Rough figures, taken from calculations and perturbed at random

Calculations on an As–F defect pair (As_{N}–F_{i}) in hexagonal gallium nitride with approximate HSE06 (remark: As_N–F_i can rearrange into a lower defect; F_i can rearrange into a lower defect) yield a complex binding energy (> 0 is attractive) for neutral defects of 0.98 eV.
Calculations on S on N's site next to a vacancy of N in BN (space group F-43m) with approximate HSE06 (remark: S_N–v_N(0) can rearrange into a lower defect; S_N–v_N can rearrange into a lower defect) yield a (+1/0) thermodynamic transition level above the valence band edge of 3.49 eV.
Calculations on a Mo–Si defect pair (Mo_{In}–Si_{In}) in bixbyite indium oxide (space group Ia-3, No. 206) with approximate HSE06 yield a (+4/+3) thermodynamic transition level above the valence band edge of 1.48 eV.
Calculations on In on Ga's site next to Ti on Ga's site in beta-Ga2O3 (space group C2/m) with approximate HSE06 yield a complex binding energy (> 0 is attractive) for E_F = E_v + E_g/2 of 0.14 eV.
Calculations on F on O's site next to La on Zr's site in monoclinic ZrO2 (space group P21/c) with approximate HSE06 yield a (+1/0) thermodynamic transition level above the valence band edge of 0.19 eV.
Calculations on Na interstitial migration in garnet YAG (space group Ia-3d, No. 230) (1+ charge state) with approximate HSE06 yield an E_m along [1 -1 1] of 0.47 eV.
With approximate HSE06, we obtain for a F–Y defect pair (F_{O}–Y_{Ti}) in anatase titanium dioxide a complex binding energy (> 0 is attractive) for (F_{O}–Y_{Ti})^0 from F_{O}^+1 + Y_{Ti}^-1 of 0.81 eV.
Calculations on C interstitial migration in fcc copper (space group Fm-3m, No. 225) with approximate r2SCAN yield a three-dimensional migration energy of 1.16 eV.
With approximate r2SCAN, we obtain for O interstitial migration in fcc silver (space group Fm-3m, No. 225) a three-dimensional migration energy of 0.08 eV.
With approximate HSE06, we obtain for the Ga–vacancy pair (Ga_{Ge}–V_{Ge}) in diamond-cubic germanium a (0/−1) thermodynamic transition level above the valence band edge of 0.33 eV.
With approximate HSE06, we obtain for a B–vacancy defect pair (B_{Ga}–V_{Ga}) in zinc-blende gallium arsenide (space group F-43m, No. 216) (remark: B_Ga–v_Ga can rearrange into a lower defect; v_Ga can rearrange into a lower defect) a complex binding energy (> 0 is attractive) for (B_{Ga}–V_{Ga})^-2 from B_{Ga}^0 + V_{Ga}^-2 of 0.22 eV.
Calculations on N on O's site next to a vacancy of O in rutile SnO2 (space group P42/mnm) with approximate HSE06 (remark: N_O–v_O(+6) may not be converged; the host may rearrange around N_O–v_O(+6)) yield a (+6/+2) thermodynamic transition level below the conduction band edge of 2.8 eV.
With approximate HSE06, we obtain for La on Hf's site next to interstitial H in HfO2 (space group Pca21) a complex binding energy (> 0 is attractive) for (La_{Hf}–H_{i})^0 from La_{Hf}^-1 + H_{i}^+1 of 0.08 eV.
Calculations on Ge on Y's site next to a vacancy of O in cubic Y2O3 (space group Ia-3) with approximate HSE06 yield a complex binding energy (> 0 is attractive) for (Ge_{Y}–V_{O})^+3 from Ge_{Y}^+1 + V_{O}^+2 of 0.42 eV.
Calculations on a Be–vacancy defect pair (Be_{Al}–V_{Al}) in zinc-blende aluminum arsenide (space group F-43m, No. 216) with approximate HSE06 (remark: the host may rearrange around Be_Al–v_Al(0); Be_Al–v_Al can rearrange into a lower defect) yield a (0/−2) thermodynamic transition level above the valence band edge of 1.17 eV.
Calculations on Ge interstitial migration in ordered ferroelectric Hf0.5Zr0.5O2 (space group Pc, No. 7) (4+ charge state) with approximate r2SCAN yield an E_m along [1 0 0] of 2.07 eV.